Estimates for ideal, clean interfaces

| Formula | Functional | Remark | Work of separation [J/m²] |
|---|---|---|---|
| Pt3Si (11-1) on a LaSn3 (110) substrate | surrogate r2SCAN+rVV10 | - | 2.5 |
| Mo2C (101) on a Zr5Te6 (10-10) substrate | surrogate r2SCAN+rVV10 | - | 2.7 |
| TaS3 (10-2) on a ZrTe (11-20) substrate | surrogate r2SCAN+rVV10 | - | 0.8 |
| Ni (100) on a V3B2 (201) substrate | surrogate r2SCAN+rVV10 | - | 5.1 |
| Ni2In3 (01-11) on a Si (110) substrate | surrogate r2SCAN+rVV10 | this method failed a lab check: work of separation | 2 |
| Ir (100) on a Pd7Se2 (10-1) substrate | surrogate r2SCAN+rVV10 | - | 3.9 |
| KMgF3 (100) on a NaYS2 (0001) substrate | surrogate r2SCAN+rVV10 | - | 0.8 |
| ZrSi2 (001) on a MoB2 (10-11) substrate | surrogate r2SCAN+rVV10 | - | 3.7 |
| Pm-3n Nb3Pt(100) on Pm-3m LaPd3(111) | surrogate r2SCAN+rVV10 | - | 3.4 |
| P-3m1 Ag2F(10-10) on I-42m Cu2CdGeTe4(110) | surrogate r2SCAN+rVV10 | this method failed a lab check: work of separation | 1 |
| RbLuO2 (10-14) on a Ca2PI (10-14) substrate | surrogate r2SCAN+rVV10 | - | 0.6 |
| Re (0001)/Ta2B (101) (CuAl2 type) interface | surrogate r2SCAN+rVV10 | this method has passed no lab check, and failed one on pairs that react | 5.1 |
| Pbam Ru5Si3(010) on Fm-3m Co2FeGa(111) | surrogate r2SCAN+rVV10 | - | 4.8 |
| Ti3Al (10-10) on a Hf (0001) substrate | surrogate r2SCAN+rVV10 | - | 4.2 |
| Cu2SnTe3 (010) on a CoCr2O4 (110) substrate | surrogate r2SCAN+rVV10 | this method failed a lab check: work of separation | 1 |
| Im-3m Nb(110) on Fd-3m LaRu2(100) | surrogate r2SCAN+rVV10 | - | 4 |
| TaP (001) on a Ti (10-10) substrate | surrogate r2SCAN+rVV10 | - | 5 |
| ZnSe (100) on a CdF2 (110) substrate | surrogate r2SCAN+rVV10 | - | 1 |
| La (001)/Mg-terminated KMgF3 (001) (cubic perovskite type) interface | surrogate r2SCAN+rVV10 | this method failed a lab check: a work of adhesion's change between two substrates | 0.5 |
| Pd3S (001) on a TaNi2 (112) substrate | surrogate r2SCAN+rVV10 | - | 4.5 |
| BaAg5 (10-10) on a LiTaO3 (11-20) substrate | surrogate r2SCAN+rVV10 | this method failed a lab check: work of separation | 1.1 |
| TiTc (110) on a LuRh2 (100) substrate | surrogate r2SCAN+rVV10 | - | 4.1 |
| RuTe2 (100) on a cubic C (110) substrate | surrogate r2SCAN+rVV10 | - | 1.4 |
| CoSn (10-10) on a NaMgF3 (010) substrate | surrogate r2SCAN+rVV10 | this method failed a lab check: work of separation | 0.8 |
| SrCuAs (10-10) on a TiO2 (100) (P4_2/mnm) substrate | surrogate r2SCAN+rVV10 | - | 0.6 |
| YCu5 (10-10) on a MnF2 (101) substrate | surrogate r2SCAN+rVV10 | this method failed a lab check: work of separation | 1.8 |
| NbIr (100) on a Zn (0001) substrate | surrogate r2SCAN+rVV10 | - | 3.5 |
| LaGa2 (0001) on a TbHg (110) substrate | surrogate r2SCAN+rVV10 | - | 2.1 |
| Sc (0001)/Nb-terminated Nb2AlC (0001) (211 MAX type) interface | surrogate r2SCAN+rVV10 | this method has passed no lab check, and failed one on pairs that react | 4 |